Estimated by a model fitted to DFT

Task: estimate the ML-DFT (r2SCAN) result for Si(i) migration in SnO2 (space group P4_2/mnm) (rutile, neutral charge state).
Answer: migration barrier 0.96 eV

Task: estimate the estimated hybrid DFT (HSE06) result for the C-vacancy pair (CO–VO) in quartz-type GeO2.
Answer: binding energy (positive if they attract) (between neutral defects) 1.05 eV

Task: estimate the ML-predicted hybrid DFT (HSE06) result for the Mo-Li pair (Mo(Zn)–Li(i)) in wurtzite ZnO (space group P6_3mc) (remark: shallow levels aren't counted).
Answer: transition level below conduction band (+4/+3) 2.05 eV

Task: estimate the ML-predicted hybrid DFT (HSE06) result for the F-W pair (FO–WZr) in baddeleyite (ZrO2) (remark: shallow levels aren't counted).
Answer: transition level below conduction band (-1/-2) 0.07 eV

Task: estimate the ML-estimated hybrid DFT (HSE06) result for B(i) migration in CaF2 (space group Fm-3m) (fluorite-type, 1+ charge state).
Answer: migration barrier 1 eV

Task: estimate the ML-estimated hybrid DFT (HSE06) result for the Cl-S pair (ClC–SC) in 4H-SiC (remark: shallow levels aren't counted).
Answer: transition level above valence band (+1/0) 2.89 eV

Q: What does ML-estimated hybrid DFT (HSE06) give for Sc on Si's site next to Ti on Hf's site in HfSiO4 (space group I41/amd) (remark: shallow levels aren't counted)?
A: The transition level above valence band (-1/-2) is 4.34 eV.

Task: estimate the ML-predicted hybrid DFT (HSE06) result for the Cl-Ga pair (ClO–GaO) in hexagonal La2O3 (remark: shallow levels aren't counted).
Answer: transition level below conduction band (0/-1) 1.17 eV